Properties predicted by machine learning for possibly hypothetical materials

Q: What does ML-DFT (r2SCAN) give for the Sr–Rh antisite pair in SrRhAsO6 (P312) (charge: 0)?
A: The energy to exchange two nearby atoms is 4.74 eV.

Task: estimate the ML-r2SCAN+rVV10 result for Ti and K on each other's sites in K2TiTe3 (Cmc21) (charge: 0).
Answer: energy to exchange two nearby atoms 2.10 eV

Q: What does ML-DFT (r2SCAN) give for the Ti–Nb antisite pair in RbTi3NbO9 (P-6c2) (charge: 0)?
A: The energy to exchange two nearby atoms is 0.21 eV.

Task: estimate the ML-DFT (r2SCAN) result for the Ge–Zn antisite pair in Sr2Zn6Ge3 (P-62m) (charge: 0).
Answer: energy to exchange two nearby atoms 0.68 eV

Task: estimate the ML-DFT (r2SCAN) result for the Nb–Zr antisite pair in ZrNb3Ga2C2 (P3m1) (charge: 0).
Answer: energy to exchange two nearby atoms -0.14 eV

Task: estimate the ML-DFT (r2SCAN) result for Sb and V on each other's sites in BaSb2V2O11 (R-3m) (charge: 0).
Answer: energy to exchange two nearby atoms 2.16 eV

Task: estimate the ML-DFT (r2SCAN) result for Nb and Ga on each other's sites in Nb2Ga4C5 (R-3m) (charge: 0).
Answer: energy to exchange two nearby atoms 1.67 eV

Task: estimate the ML-DFT (r2SCAN) result for the Mg–Pb antisite pair in Li2PbMgSn2O8 (P43212) (charge: 0).
Answer: energy to exchange two nearby atoms 0.47 eV

Task: estimate the ML-DFT (r2SCAN) result for the Ni–Au antisite pair in NiPdAuSn (F-43m) (charge: 0).
Answer: energy to exchange two nearby atoms 0.16 eV

Task: estimate the ML-DFT (r2SCAN) result for Ga and Cu on each other's sites in Sr3Ga2Cu2 (Immm) (charge: 0).
Answer: energy to exchange two nearby atoms 0.24 eV

Q: What does ML-DFT (r2SCAN) give for the Sr–Sn antisite pair in SrSnS3 (Pnma) (charge: 0)?
A: The energy to exchange two nearby atoms is 2.43 eV.

Task: estimate the ML-DFT (r2SCAN) result for the Sn–Ir antisite pair in V2CdSnIr2 (I-4m2) (charge: 0).
Answer: energy to exchange two nearby atoms 1.84 eV

Q: What does ML-DFT (r2SCAN) give for the Mg–Nb antisite pair in Mg3Nb2O8 (Cmce) (charge: 0)?
A: The energy to exchange two nearby atoms is 3.75 eV.

Task: estimate the ML-DFT (r2SCAN) result for In and Ge on each other's sites in In4Ge3S12 (P1) (charge: 0).
Answer: energy to exchange two nearby atoms 0.90 eV

Q: What does ML-DFT (r2SCAN) give for the Sn–Ba antisite pair in Ba24Sn8GeN7 (Amm2) (charge: 0)?
A: The energy to exchange two nearby atoms is 2.59 eV.

Q: What does ML-r2SCAN+rVV10 give for the Sc–Na antisite pair in NaScTe2 (R-3m) (charge: 0)?
A: The energy to exchange two nearby atoms is 1.14 eV.

Q: What does ML-DFT (r2SCAN) give for the Co–Si antisite pair in Cr4CoSi (Pmna) (charge: 0)?
A: The energy to exchange two nearby atoms is 0.67 eV.

Task: estimate the ML-DFT (r2SCAN) result for Ga and In on each other's sites in InGa7As8 (F-43m) (charge: 0).
Answer: energy to exchange two nearby atoms -0.23 eV

Q: What does ML-DFT (r2SCAN) give for the N–Th antisite pair in MgThN2 (R-3m) (charge: 0)?
A: The energy to exchange two nearby atoms is 9.02 eV.

Q: What does ML-DFT (r2SCAN) give for Nb and Ti on each other's sites in Mg5Ti2Nb6Pt8Rh2 (Pmmm) (charge: 0)?
A: The energy to exchange two nearby atoms is -0.11 eV.

Task: estimate the ML-DFT (r2SCAN) result for the P–Se antisite pair in Ag3PSe4 (Pmn21) (charge: 0).
Answer: energy to exchange two nearby atoms 2.81 eV

Task: estimate the ML-DFT (r2SCAN) result for the In–Ta antisite pair in Ta2Au2In (P4/mbm) (charge: 0).
Answer: energy to exchange two nearby atoms 1.45 eV

Q: What does ML-DFT (r2SCAN) give for the Sr–Ru antisite pair in SrRuO3 (P63/mmc) (charge: 0)?
A: The energy to exchange two nearby atoms is 5.20 eV.

Task: estimate the ML-DFT (r2SCAN) result for the C–Hf antisite pair in Hf3WC4 (Fmmm) (charge: 0).
Answer: energy to exchange two nearby atoms 13.01 eV